ML-HSE06 hybrid DFT gives BaLaCuTe3 [Cmcm] an electronic dielectric constant of 7.30.
ML-r2SCAN+rVV10 with HSE06 band edges predicts that monolayer MoSSe (Se side down) on Ni(110) (remark: this method failed a lab check) has an n-type Schottky barrier of 0.90 eV.
ML-DD-RSH-CAM predicts that a zinc substitutional on germanium in hexagonal GeC [P63mc] (remark: further charges may be stable) has an acceptor ionization energy (-/0) of 0.56 eV.
ML-r2SCAN+rVV10 predicts that a CoF2 (100) [P42/mnm]/LaBO3 (011) [Pnma] stack (remark: this method failed a lab check) has a work of separation of 0.59 J/m².
ML-r2SCAN meta-GGA gives a neutral missing nitrogen atom in orthorhombic WIn2N4 [Pnma] (N-rich) a formation enthalpy of 2.11 eV.
an ML model of a dielectric-dependent hybrid+SOC predicts that the interface of LaAlO3 with KNbO3 (substrate: NdGaO3(001)) (remark: this method failed a lab check) has a VBO (LaAlO3 − KNbO3) of 0.02 eV.
ML-HSE06+SOC predicts that Al0.75Ga0.25As/Al0.3125Ga0.6875As0.625P0.25Sb0.125 on InP(001) (remark: this method failed a lab check) has a VBO (Al0.75Ga0.25As − Al0.3125Ga0.6875As0.625P0.25Sb0.125) of -0.33 eV.
ML-r2SCAN+rVV10 with HSE06 band edges predicts that Ta (110)/NaCl (110) has an n-type Schottky barrier of 1.73 eV.
ML-r2SCAN with HSE06 band edges gives a Ni3B contact to diamond (111) (remark: this method failed a lab check) an n-type Schottky barrier of 4.35 eV.
ML-r2SCAN meta-GGA predicts that crystalline AlRu/HfSiO4 (remark: a learned potential made the glass) has an unrelaxed work of separation of 1.46 J/m².
ML-r2SCAN+rVV10 gives amorphous 68.9Al2O3·25.2B2O3·5.8SiO2 (remark: a learned potential made the glass) a formation energy per atom of -3.02 eV atom⁻¹.
ML-DFT (PBEsol) gives Ru2W2C3 [C2/m] a formation energy of 0.03 eV atom⁻¹.
ML-r2SCAN with HSE06 band edges predicts that a vanadium substitutional on zirconium in rhombohedral Zr7Ba2O16 [R-3] (remark: further charges may be stable) has a (0/+) charge transition level above the VBM of 2.63 eV.
ML-r2SCAN+rVV10 gives a stack of two TeOBr2 monolayers (remark: this method failed a lab check) a work of separation of 0.230 J/m².
ML-HSE06+SOC gives the interface of Ge0.5Si0.5 with Ge0.125Si0.875 (substrate: Sn(110)) (remark: this method failed a lab check) a VBO (Si0.5Ge0.5 − Si0.875Ge0.125) of 0.15 eV.
ML-r2SCAN+rVV10 with HSE06 band edges predicts that monolayer SnS on TiC(100) (remark: this method failed a lab check) has an n-type Schottky barrier of 1.35 eV.